formula  functional  remark  mean bond length [Å]
Si$_{0.64}$Ba$_{0.27}$Al$_{0.09}$O$_{1.69}$ glass  ML-r2SCAN+rVV10  a learned potential made the glass  2.126
W$_{0.51}$Hf$_{0.49}$O$_{2.51}$ glass  ML-r2SCAN+rVV10  a learned potential made the glass  1.976
Fe$_{0.79}$N$_{0.13}$B$_{0.08}$ glass  ML-DFT-r2SCAN  a learned potential made the glass  2.486
Bi$_{0.48}$Sr$_{0.28}$La$_{0.24}$O$_{1.36}$ glass  ML-r2SCAN+rVV10  a learned potential made the glass  2.388